Rough figures, taken from calculations and perturbed at random.

Entry for the cubic ScAl3(110)/orthorhombic Sb2Se3(100) interface (remark: this method failed a lab check: a barrier's change between two metals on one substrate): approximate r2SCAN+rVV10 with HSE06 band edges p-type SBH = about 0.91 eV.
Approximate r2SCAN with HSE06 band edges p-type SBH for a ZrCr2 contact to AlGaN2(000-1) (remark: this method failed its lab check): 3.00 eV.
System: a ScSi contact to Ga2AsSb(110) (remark: this method failed a lab check: a barrier's change between two contacts on one III–V crystal; this method failed a lab check: a barrier's change between two nitrides or other such compounds on Si or Ge); functional: approximate r2SCAN with HSE06 band edges; p-type SBH: about 0.43 eV.
Question: For Yb on ZnTe(110) (remark: this method failed a lab check: a barrier's change between two contacts on one III–V crystal; this method failed a lab check: a barrier's change between two nitrides or other such compounds on Si or Ge), what is the p-type SBH in approximate r2SCAN with HSE06 band edges? Answer: 1.56 eV.
If you need the p-type SBH for a ScGa contact to GaN(10-10) (remark: this method failed its lab check), approximate r2SCAN with HSE06 band edges gives about 2.8 eV.
Estimated p-type SBH for a PdZn contact to diamond(111) (remark: this method failed its lab check) (approximate r2SCAN with HSE06 band edges): about 1.12 eV.
Method: approximate r2SCAN+rVV10 with HSE06 band edges; property: p-type SBH; structure: the cubic AuZn(100)/cubic Sc4C3(100) interface (remark: this method failed a lab check: a barrier's change between two metals on one substrate); value: about 0.3 eV.
The table lists the approximate r2SCAN with HSE06 band edges p-type SBH for an Ag contact to AlP(110) (remark: this method failed a lab check: a barrier's change between two contacts on one III–V crystal; this method failed a lab check: a barrier's change between two nitrides or other such compounds on Si or Ge) as 1.62 eV.
Question: For a Ni2B contact to 6H-SiC(000-1) (remark: this method failed its lab check), what is the p-type SBH in approximate r2SCAN with HSE06 band edges? Answer: 1.69 eV.
The short answer is that the approximate r2SCAN+rVV10 with HSE06 band edges p-type SBH for the cubic HoAs(100)/monoclinic AlGa3N4(010) [wurtzite (11-20)] interface (remark: this method failed a lab check: a barrier's change between two metals on one substrate; 4f levels left out) is about 2.23 eV.
